Estimates, from a fitted model

ML-estimated static dielectric constant:
Ba2HoNbSm0.0153Pr0.0027O6.036 = 39.7
Na1.55Rb0.45CrO4 = 7.0
CrDy2O6 = 13.5
Mg4O9Sb2 (space group P-3c1, No. 165) = 9.1
Cd3Na7O14P3 = 7.9
strontium hafnium molybdenum sulfide Sr2HfMo3S10 = 15.7
cesium potassium mercury iodide Cs2K3HgI7 = 6.3
calcium zinc tin oxide CaZn3Sn4O12 = 16.9
sodium tantalum aluminum fluoride Na3TaAl3F17 = 5.4
silver zinc vanadium oxide AgZnVO4 = 9.6
yttrium chromium holmium oxide Y2Cr2Ho2O9 = 14.7
Ge2O3 (space group P21/c, No. 14) = 8.6
potassium niobium fluoride K3Nb2F13 = 6.8
BeGeO3 = 10.0
vanadium thulium selenide VTmSe3 = 17.5
ytterbium hydride YbH3 = 13.6
Sr2Ti3O8 = 93
barium cadmium tantalum oxide Ba4CdTa4O15 = 34.0
P0.96O0.04 = 10.2
sodium silver molybdenum oxide Na0.98Ag1.02MoO4 = 8.1
lanthanum copper tin oxide La2CuSnO6 = 20.0
Sr3MgO4 = 13.3
Be2Ge6K2O15 (space group Cmc21, No. 36) = 7.4
tantalum titanium oxide Ta6Ti2O15 = 30.7
Mg4Ta2S9 = 16.8
AsBr3O = 5.6
BaCuH2O8P2 = 7.3
TbTiNb0.45Ta0.55O6 (space group Pnma, No. 62) = 30.4
CeH3O9PSr3 = 10.6
C8O6Pb = 6.1
FeN2OSr3 = 18.2
Ca2S17Sr2Ta4Tb2 = 26.4